interface of MgSeTe (Te fraction 0.875) with AlSb, coherently strained to (001)-oriented CdTe
functional: ML-HSE06 with spin–orbit coupling
remark: this method failed a lab check
electron barrier from MgSe0.125Te0.875 into AlSb: -0.4 eV

GaAs0.1875Sb0.8125/AlAs0.125P0.875 on GaP(110)
functional: ML-HSE06 with spin–orbit coupling
remark: this method failed a lab check
electron barrier from GaAs0.1875Sb0.8125 into AlAs0.125P0.875: 0.1 eV

interface of GaAsSb (Sb fraction 0.3125) with ZnSe, coherently strained to (110)-oriented ZnSe
functional: ML-HSE06 with spin–orbit coupling
remark: this method failed a lab check
electron barrier from GaAs0.6875Sb0.3125 into ZnSe: 0.0 eV

interface of Al0.1875Ga0.8125As0.125Sb0.875 with GaSb, coherently strained to (110)-oriented InAs0.625P0.375
functional: ML-HSE06 with spin–orbit coupling
remark: this method failed a lab check
electron barrier from Al0.1875Ga0.8125As0.125Sb0.875 into GaSb: 0.0 eV

Al0.625Ga0.375As0.3125P0.6875/In0.1875Ga0.8125Sb0.75P0.25 on GaAs(110)
functional: ML-HSE06 with spin–orbit coupling
remark: this method failed a lab check
electron barrier from Al0.625Ga0.375As0.3125P0.6875 into In0.1875Ga0.8125Sb0.75P0.25: -0.1 eV

interface of In0.25Ga0.75As0.375P0.625 with In0.1875Al0.1875Ga0.625P, coherently strained to (110)-oriented GaAs0.1875P0.8125
functional: ML-HSE06 with spin–orbit coupling
remark: this method failed a lab check
electron barrier from In0.25Ga0.75As0.375P0.625 into In0.1875Al0.1875Ga0.625P: 0.1 eV

interface of In0.1875Ga0.8125P0.8125Sb0.1875 with Si, coherently strained to (001)-oriented InP
functional: ML-HSE06 with spin–orbit coupling
remark: this method failed a lab check
electron barrier from In0.1875Ga0.8125P0.8125Sb0.1875 into Si: -0.7 eV

In0.1875Al0.75Ga0.0625As/Hg0.125Zn0.875Se on In0.125Ga0.875As(001)
functional: ML-HSE06 with spin–orbit coupling
remark: this method failed a lab check
electron barrier from In0.1875Al0.75Ga0.0625As into Hg0.125Zn0.875Se: -0.5 eV

interface of Ge with In0.3125Al0.25Ga0.4375As, coherently strained to (001)-oriented InP
functional: ML-HSE06 with spin–orbit coupling
remark: this method failed a lab check
electron barrier from Ge into In0.3125Al0.25Ga0.4375As: 0.2 eV

interface of GaAs with Zn0.375Cd0.625S0.625Se0.375, coherently strained to (110)-oriented Si0.25Ge0.75
functional: ML-HSE06 with spin–orbit coupling
remark: this method failed a lab check
electron barrier from GaAs into Zn0.375Cd0.625S0.625Se0.375: -0.4 eV

interface of Cd0.5Mg0.5S0.9375Te0.0625 with In0.5625Ga0.4375As0.625P0.375, coherently strained to (110)-oriented InP
functional: ML-HSE06 with spin–orbit coupling
remark: this method failed a lab check
electron barrier from Cd0.5Mg0.5S0.9375Te0.0625 into In0.5625Ga0.4375As0.625P0.375: -0.4 eV

interface of In0.625Ga0.375As0.125P0.875 with AlGaAs (Al fraction 0.4375), coherently strained to (110)-oriented GaAs
functional: ML-HSE06 with spin–orbit coupling
remark: this method failed a lab check
electron barrier from In0.625Ga0.375As0.125P0.875 into Al0.4375Ga0.5625As: 0.4 eV